Estimates for ideal, clean interfaces

PbTe(111) [Fm-3m]/TiO2(101) [P42/mnm]; ML-predicted r2SCAN+rVV10; work per unit area to separate the interface into two free surfaces 0.37 J m⁻²
ZrCoBi(100) [F-43m]/RuAs2(101) [Pnnm]; ML-predicted r2SCAN+rVV10; work per unit area to separate the interface into two free surfaces 2.8 J m⁻²
Hf5Ge3(10-10) [P63/mcm]/ZnF2(100) [P42/mnm]; ML-predicted r2SCAN+rVV10 (remark: this method failed a lab check: work of separation); work per unit area to separate the interface into two free surfaces 2.65 J m⁻²
Pm-3n Nb3Te(100) on Pm-3m Ni3Si(100); ML-predicted r2SCAN+rVV10; work per unit area to separate the interface into two free surfaces 4.3 J m⁻²
Cmcm ZrSi2(021) on Pm-3m YMg(110); ML-predicted r2SCAN+rVV10; work per unit area to separate the interface into two free surfaces 2.96 J m⁻²
YSi2(11-20) [P6/mmm]/PtSi(101) [Pnma]; ML-predicted r2SCAN+rVV10; work per unit area to separate the interface into two free surfaces 2.26 J m⁻²
Pm-3m RuAl(100) on Pnma FeB(110); ML-predicted r2SCAN+rVV10; work per unit area to separate the interface into two free surfaces 5.4 J m⁻²
I4/m Nb5Te4(100) on Pnma GeSe(001); ML-predicted r2SCAN+rVV10 (remark: this method failed a lab check: work of separation); work per unit area to separate the interface into two free surfaces 0.29 J m⁻²
Pd3Te2(010) [Cmcm]/CuScO2(11-20) [P63/mmc]; ML-predicted r2SCAN+rVV10 (remark: this method failed a lab check: work of separation); work per unit area to separate the interface into two free surfaces 0.94 J m⁻²
Cr(100) [Im-3m]/GaGeTe(0001) [R-3m]; ML-predicted r2SCAN+rVV10 (remark: this method failed a lab check: work of separation); work per unit area to separate the interface into two free surfaces 0.78 J m⁻²
Zn(0001) in contact with rutile-type GeO2(110); ML-predicted r2SCAN+rVV10 (remark: this method failed a lab check: a work of adhesion's change between two substrates); reversible work per unit area to separate the interface into two free surfaces 0.83 J m⁻²
TaN(10-11) [P-6m2]/Rh2P(100) [Fm-3m]; ML-predicted r2SCAN+rVV10; work per unit area to separate the interface into two free surfaces 5.29 J m⁻²
Fd-3m YRh2(111) on Cmcm Pd3S(001); ML-predicted r2SCAN+rVV10; work per unit area to separate the interface into two free surfaces 3.76 J m⁻²
WN(10-10) [P-6m2]/Na2PtO2(011) [Immm]; ML-predicted r2SCAN+rVV10 (remark: this method failed a lab check: work of separation); work per unit area to separate the interface into two free surfaces 0.82 J m⁻²
TiSi2(111) [Fddd]/ScGe2(010) [Cmcm]; ML-predicted r2SCAN+rVV10; work per unit area to separate the interface into two free surfaces 2.26 J m⁻²
Pnnm NiSb2(010) on R-3m Sr2NBr(0001); ML-predicted r2SCAN+rVV10 (remark: this method failed a lab check: work of separation); work per unit area to separate the interface into two free surfaces 0.44 J m⁻²
TaGe2(10-10) [P6222]/BaBr2(101) [Pnma]; ML-predicted r2SCAN+rVV10 (remark: this method failed a lab check: work of separation); work per unit area to separate the interface into two free surfaces 0.93 J m⁻²
Nb2GaC(0001) [P63/mmc]/SrPd5(10-10) [P6/mmm]; ML-predicted r2SCAN+rVV10; work per unit area to separate the interface into two free surfaces 4.83 J m⁻²
Zn2SnO4(010) [Imma] [spinel (110)]/InGaAs2(100) [P-4m2] [zincblende (110)]; ML-predicted r2SCAN+rVV10; work per unit area to separate the interface into two free surfaces 1.43 J m⁻²
BaTiSi3O9(0001) [P-6c2]/C(111) [Fd-3m]; ML-predicted r2SCAN+rVV10; work per unit area to separate the interface into two free surfaces 2.6 J m⁻²
Fm-3m Pd(110) on Pm-3m TaIr3(100); ML-predicted r2SCAN+rVV10; work per unit area to separate the interface into two free surfaces 5.05 J m⁻²
CsICl2(10-11) [R-3m]/BeSe(110) [F-43m]; ML-predicted r2SCAN+rVV10; work per unit area to separate the interface into two free surfaces 0.35 J m⁻²
P6/mmm LaGa2(10-11) on Fm-3m ZrO2(110); ML-predicted r2SCAN+rVV10 (remark: this method failed a lab check: work of separation); work per unit area to separate the interface into two free surfaces 1.22 J m⁻²
Hf3Te2(001) [I4/mmm]/Mn3Ga(001) [I4/mmm]; ML-predicted r2SCAN+rVV10; work per unit area to separate the interface into two free surfaces 1.53 J m⁻²